an ML model of the study of adsorption in HSE06+D4 (starting from r2SCAN+rVV10's structures) predicts that the (100) surface of BaNd2Se4 (space group I-42d) has an O adsorption energy (HSE06+D4) of 0.90 eV.